None of the values below was calculated or measured; each is a machine-learned estimate of what the named method would yield. Some random noise has been added.

For nitrogen at a site normally held by Si where Hf$_{5}$Si$_{3}$ meets Si(111) (remark: an idealized interface), the interfacial dopant segregation energy at the surrogate r2SCAN meta-GGA level of theory is -4.03 eV.
Method: surrogate r2SCAN meta-GGA; property: solute segregation energy (energy with the dopant at its preferred interface site less that with it in the semiconductor); structure: the Mg_Si substitutional defect at the boundary between Si(001) and a film of Ti$_{2}$N (remark: an idealized interface); value: -2.3 eV.
Surrogate r2SCAN meta-GGA predicts the interface segregation energy for a single nitrogen interstitial at the interface between PtSn and Si(111) (remark: an idealized interface) to be about -0.9 eV.
For substitutional tin on the Si site at the plane of contact between RhIn and Si(001) (remark: an idealized interface), we find the surrogate r2SCAN meta-GGA segregation energy (best interface site versus semiconductor bulk, negative values favour pile-up) to be about -0.6 eV.
For the Pd_i defect at the interface that Ge(001) forms with Al$_{2}$Si$_{2}$O$_{7}$ (remark: an idealized interface; a learned potential made the glass), we find the surrogate r2SCAN meta-GGA segregation energy (energy change on moving the dopant from inside the semiconductor to its most stable interface site) to be -1.21 eV.
Method: surrogate r2SCAN meta-GGA; property: segregation energy (energy change on moving the dopant from inside the semiconductor to its most stable interface site); structure: tin on the Si sublattice at the interface between CoSi and Si(111) (remark: an idealized interface); value: -0.5 eV.
System: vanadium at an interstitial site at the interface that Ge(001) forms with TiN (remark: an idealized interface); functional: surrogate r2SCAN meta-GGA; segregation energy per atom (most stable interface position minus a position inside the semiconductor): -3.0 eV.
The table lists the surrogate r2SCAN meta-GGA interfacial segregation energy (energy at the preferred interface site, taking the semiconductor interior as zero) for a substitutional nitrogen atom in the interfacial region of Ni$_{2}$Ge/Si(110) (remark: an idealized interface) as -2.2 eV.
Surrogate r2SCAN meta-GGA puts the segregation energy (best interface site versus semiconductor bulk, negative values favour pile-up) for the Na_i defect at the interface that SiGe$_{3}$(001) forms with Al$_{0.7}$Ca$_{0.3}$O$_{1.35}$ (remark: an idealized interface; a learned potential made the glass) at -2.4 eV.
System: the Nb_i defect at the Si(001) face beneath a layer of Pt$_{2}$Ge (remark: an idealized interface); functional: surrogate r2SCAN meta-GGA; segregation energy per dopant atom: -3.2 eV.
Within the surrogate r2SCAN meta-GGA approximation, the minimum segregation energy (interface minus semiconductor interior, at the most favourable site) for the YSi/Ge(110) interface with an extra vanadium atom between lattice sites (remark: an idealized interface) takes the value -3.2 eV.
Within the surrogate r2SCAN meta-GGA approximation, the interfacial segregation energy for aluminum at a site normally held by Si in the interfacial region of YTe/Si(111) (remark: an idealized interface) takes the value -1.2 eV.
